non-crystalline Si0.31Sb0.15Se0.54
functional: an ML model of a learned potential
density: 3.63 g/cm³

SrTi3Mn3InN7 (Cm)
functional: ML-r2SCAN
enthalpy of formation: -1.10 eV atom⁻¹

BaNa2Mg6Ag6 (Pnma), (001) surface
functional: ML-r2SCAN
work function: 2.87 eV

Hf4C2TeS (P-6m2)
functional: ML-r2SCAN
bulk modulus B0: 168 GPa

nickel sulfate (NiSO4) (Cmcm), temperature: 300 K
functional: ML-r²SCAN+U
lattice contribution to thermal conductivity in the isotopically pure limit: 10.6 W/m-K

Pd8Y3Na (R3m)
functional: ML-r2SCAN
enthalpy of formation: -0.72 eV atom⁻¹

Pd3Si on amorphous HfO2
functional: ML-r2SCAN
remark: a learned potential made the glass; this method failed a lab check
effective work function: 4.46 eV

amorphous 44.6SiO2·20.5Sc2O3·34.9SrO
functional: ML-r2SCAN
remark: a learned potential made the glass
formation energy: -3.33 eV atom⁻¹

InScY2N (P4/mmm), N vacancy (V_{N}) diffusion, path: the easiest
functional: ML-r²SCAN on a learned potential's paths
migration energy ΔEm: 3.45 eV

non-crystalline Ag0.19Ge0.24Sb0.05Te0.52
functional: ML-r²SCAN+rVV10
remark: a learned potential made the glass
Young modulus: 31.1 GPa

TiB2 on AlGaSb2(110)
functional: ML-r2SCAN
specific interfacial energy: 2.01 J m-2

V4BaCs2O12 (P4/mmm)
functional: ML-r2SCAN
clamped-ion dielectric permittivity ε(∞): 3.09

InCs3As2 (P21/c), (001) surface plane, from the bulk band edges
functional: ML-HSE06
E_vac − E_VBM: 2.42 eV

RuY gate electrode on a-HfO2, with 4.5 O/nm² at the interface
functional: ML-r2SCAN
remark: a learned potential made the glass
unrelaxed Wad: 3.54 J m-2

Mn3FeB2 (Fmm2), (010) surface
functional: ML-r2SCAN
work function: 4.31 eV

junction between Ca0.5Pb0.5Hf0.5Ti0.5O3 and Sr0.5Pb0.5SnO3 on a (001) LaScO3 substrate
functional: an ML model of a dielectric-dependent hybrid + SOC
remark: this method failed a lab check
valence-band edge of Ca0.5Pb0.5Hf0.5Ti0.5O3 above that of Sr0.5Pb0.5SnO3: 0.63 eV

TaSi2 on β-Ga2O3(-201)
functional: ML-r2SCAN
specific interfacial energy: 0.18 J m-2

MoFe4Pt5 (P4/mmm)
functional: ML-r2SCAN
ħω_p: 5.14 eV

Mg3PN (R-3c)
functional: ML-r²SCAN+rVV10
bulk modulus B0: 100 GPa

InTm3S6 (Pnnm), temperature: 300
functional: ML-r²SCAN+rVV10
direction-averaged phonon thermal conductivity of the isotopically pure crystal at room temperature from the Boltzmann transport equation with r2SCAN: 1.74 W/m-K

Ga2AlS4 (P-3m1), (10-10) surface, from the bulk band edges
functional: ML-HSE06
E_vac − E_VBM: 6.25 eV

Y4SiSe3 (I4/mmm)
functional: ML-r2SCAN
ħω_p: 4.33 eV

Co3Fe2Dy (P63mc)
functional: ML-r²SCAN, quasi-harmonic to first order
direction-averaged linear expansion coefficient αL(300 K) computed with the r2SCAN functional: 11.5 10⁻⁶/K

Rb4Mn3O8 (R-3m)
functional: ML-r²SCAN+U
enthalpy of formation: -1.85 eV atom⁻¹